Values estimated by a neural network for possibly hypothetical materials (not simulated directly).

Q: What does ML-r2SCAN+rVV10 with HSE06 band edges give for a cubic RbMnF3(100)/cubic CsPbBr3(110) heterostructure?
A: The valence-band offset (film minus the substrate) is -1.56 eV.

Q: What does ML-r2SCAN+rVV10 with HSE06 band edges give for a rhombohedral Cs2O(0001)/orthorhombic SrCaSi(001) heterostructure?
A: The valence-band offset (film minus the substrate) is -0.50 eV.

Q: What does ML-r2SCAN+rVV10 with HSE06 band edges give for a tetragonal Cu2ZnGeS4(001)/cubic Si(110) heterostructure, coincidence cell 2?
A: The valence-band offset (film minus the substrate) is -0.05 eV.

Q: What does ML-r2SCAN+rVV10 with HSE06 band edges give for Fm-3m HfO2(110) on Pnma NdBO3(100), fit 2 (remark: 4f levels left out)?
A: The valence-band offset (film minus the substrate) is 0.71 eV.

Q: What does ML-r2SCAN+rVV10 with HSE06 band edges give for a monoclinic Cu2SiS3(010)/orthorhombic SrSnO3(010) heterostructure?
A: The valence-band offset (film minus the substrate) is 2.30 eV.

Task: estimate the ML-r2SCAN+rVV10 with HSE06 band edges result for a hexagonal BeO(10-10)/rhombohedral In6WO12(11-20) heterostructure.
Answer: valence-band offset (film minus the substrate) -0.75 eV

Task: estimate the ML-r2SCAN+rVV10 with HSE06 band edges result for I-43d Bi4Si3O12(100) on P63mc ZnO(10-10), fit 4.
Answer: valence-band offset (film minus the substrate) -0.33 eV

Task: estimate the ML-r2SCAN+rVV10 with HSE06 band edges result for a tetragonal Tb2O2Te(101)/orthorhombic AlGaN2(100) [wurtzite (11-20)] heterostructure (remark: 4f levels left out).
Answer: valence-band offset (film minus the substrate) 1.71 eV

Task: estimate the ML-r2SCAN+rVV10 with HSE06 band edges result for Pnma CuSbS2(100) on R-3c Ga2O3(01-12).
Answer: valence-band offset (film minus the substrate) 2.99 eV

Q: What does ML-r2SCAN+rVV10 with HSE06 band edges give for Cmc21 Sr2Nb2O7(010) on Pbcn MgTe2O5(010)?
A: The valence-band offset (film minus the substrate) is -1.77 eV.

Task: estimate the ML-r2SCAN+rVV10 with HSE06 band edges result for a rhombohedral NaLuS2(10-14)/cubic TiPtSn(100) heterostructure, coincidence cell 2.
Answer: valence-band offset (film minus the substrate) -2.08 eV

Task: estimate the ML-r2SCAN+rVV10 with HSE06 band edges result for a L-Mg2NF(001)/rhombohedral RbHoSe2(10-14) heterostructure (remark: 4f levels left out).
Answer: valence-band offset (film minus the substrate) -0.28 eV

Q: What does ML-r2SCAN+rVV10 with HSE06 band edges give for an InSe(0001) [P-6m2]/hexagonal InN(0001)A heterostructure?
A: The valence-band offset (film minus the substrate) is 0.99 eV.

Q: What does ML-r2SCAN+rVV10 with HSE06 band edges give for a cubic BaO(100)/rhombohedral Sr2NBr(10-14) heterostructure?
A: The valence-band offset (film minus the substrate) is -1.28 eV.

Task: estimate the ML-r2SCAN+rVV10 with HSE06 band edges result for a hexagonal BeO(11-20)/trigonal CaMg2As2(0001) heterostructure.
Answer: valence-band offset (film minus the substrate) -5.10 eV

Q: What does ML-r2SCAN+rVV10 with HSE06 band edges give for a cubic CsHgF3(100)/tetragonal Sr2TiO4(001) heterostructure?
A: The valence-band offset (film minus the substrate) is -0.71 eV.

Task: estimate the ML-r2SCAN+rVV10 with HSE06 band edges result for a tetragonal RbN3(100)/tetragonal PrSF(001) heterostructure (remark: 4f levels left out).
Answer: valence-band offset (film minus the substrate) -0.71 eV

Task: estimate the ML-r2SCAN+rVV10 with HSE06 band edges result for Fm-3m CaS(100) on Fd-3m La2Zr2O7(110).
Answer: valence-band offset (film minus the substrate) 1.76 eV

Task: estimate the ML-r2SCAN+rVV10 with HSE06 band edges result for Immm K2PtS2(001) on Pbam Bi2Al4O9(100).
Answer: valence-band offset (film minus the substrate) 1.85 eV

Task: estimate the ML-r2SCAN+rVV10 with HSE06 band edges result for a cubic NaF(100)/rhombohedral Al2O3(0001) heterostructure, coincidence cell 2.
Answer: valence-band offset (film minus the substrate) -2.26 eV

Task: estimate the ML-r2SCAN+rVV10 with HSE06 band edges result for an orthorhombic SrCaSn(101)/tetragonal CdZnTe2(100) [zincblende (110)] heterostructure.
Answer: valence-band offset (film minus the substrate) 0.76 eV

Task: estimate the ML-r2SCAN+rVV10 with HSE06 band edges result for a hexagonal CdSe(11-20)/cubic SrS(100) heterostructure.
Answer: valence-band offset (film minus the substrate) 0.50 eV

Q: What does ML-r2SCAN+rVV10 with HSE06 band edges give for R-3m RbLaS2(10-14) on Pnma Sr2Sn(100), fit 2?
A: The valence-band offset (film minus the substrate) is -3.05 eV.

Q: What does ML-r2SCAN+rVV10 with HSE06 band edges give for Pnma GeSe(100) on Fm-3m Tl2PtCl6(111)?
A: The valence-band offset (film minus the substrate) is 2.08 eV.

Q: What does ML-r2SCAN+rVV10 with HSE06 band edges give for a cubic ScAuSn(110)/orthorhombic Ag2SiO3(001) heterostructure?
A: The valence-band offset (film minus the substrate) is 1.77 eV.

Q: What does ML-r2SCAN+rVV10 with HSE06 band edges give for a cubic BAs(110)/xenotime TbPO4(100) heterostructure (remark: 4f levels left out)?
A: The valence-band offset (film minus the substrate) is 4.41 eV.

Q: What does ML-r2SCAN+rVV10 with HSE06 band edges give for Fm-3m BaF2(110) on R-3m NiCl2(0001)?
A: The valence-band offset (film minus the substrate) is -0.23 eV.

Q: What does ML-r2SCAN+rVV10 with HSE06 band edges give for a trigonal BaMg2Sb2(0001)/PbFCl-type LaSF(001) heterostructure?
A: The valence-band offset (film minus the substrate) is 2.41 eV.

Task: estimate the ML-r2SCAN+rVV10 with HSE06 band edges result for a tetragonal CaMoO4(112)/hexagonal AlN(11-20) heterostructure.
Answer: valence-band offset (film minus the substrate) -1.61 eV

Task: estimate the ML-r2SCAN+rVV10 with HSE06 band edges result for a cubic Tm2O3(110)/tetragonal Bi2O2Te(103) heterostructure (remark: 4f levels left out).
Answer: valence-band offset (film minus the substrate) -2.42 eV

Task: estimate the ML-r2SCAN+rVV10 with HSE06 band edges result for a X1-La2SiO5(010)/pyrite-type RuSe2(100) heterostructure.
Answer: valence-band offset (film minus the substrate) -1.70 eV

Task: estimate the ML-r2SCAN+rVV10 with HSE06 band edges result for P4/nmm BaHfN2(001) on P4/nbm BaAl2Te4(100).
Answer: valence-band offset (film minus the substrate) 1.82 eV